{"formula": "amorphous B22Ge73S5", "xc": "ML-r2SCAN with HSE06's shift", "remark": "a learned potential made the glass; this method failed a lab check", "predicted Tauc-plot optical bandgap [eV]": 0.90}
{"formula": "glassy Ta0.51Si0.28Zr0.21O2.255", "xc": "ML-r2SCAN+rVV10", "remark": "a learned potential made the glass", "Young's modulus E [GPa]": 85}
{"formula": "glassy HfYSiOxNy (Hf:Y:Si = 55:34:11, O:N = 50:50)", "xc": "ML-r²SCAN", "remark": "a learned potential made the glass", "low-frequency dielectric constant": 21.4}
{"formula": "Li2Sr6AgRe3N12", "sg": "#11", "xc": "ML-r²SCAN", "formation energy [eV/atom]": -0.88}
{"formula": "LiSr2Sn3", "sg": "Pnnm", "case": "(010) surface", "xc": "ML-RPBE", "hydrogen adsorption energy calculated with the RPBE functional [eV]": 0.13}
{"formula": "GeHO", "sg": "P-4m2", "case": "(102) surface", "xc": "ML-r2SCAN+rVV10", "surface energy [J/m2]": 0.34}
{"formula": "Ba5Pa4O15", "sg": "#113", "xc": "ML-r2SCANh", "remark": "without LO-TO splitting", "ω_max(Γ) [cm-1]": 765}
{"formula": "Ru3Mo–a-HfO2 interface", "xc": "ML-r²SCAN", "remark": "a learned potential made the glass", "ideal work of separation with unrelaxed surfaces [J/m2]": 2.21}
{"formula": "Ag2ScRuO5", "sg": "P2/c", "xc": "ML-r²SCAN", "remark": "without LO-TO splitting", "ω_max(Γ) [cm-1]": 697}
{"formula": "glassy Si0.86Ti0.14O2", "xc": "ML-r²SCAN", "remark": "a learned potential made the glass", "formation energy [eV/atom]": -2.94}
{"formula": "bilayer NbPS4", "xc": "ML-r2SCAN+rVV10", "remark": "this method failed a lab check", "interfacial work of separation [J/m2]": 0.257}
{"formula": "interface of KTaxNb1−xO3 (x = 0.5) with BaxSr1−xHfO3 (x = 0.5) on a (001) SrTiO3 substrate", "xc": "an ML model of a dielectric-dependent hybrid with spin–orbit coupling", "remark": "this method failed a lab check", "conduction band offset Ec(Ba0.5Sr0.5HfO3) − Ec(KTa0.5Nb0.5O3) [eV]": 2.46}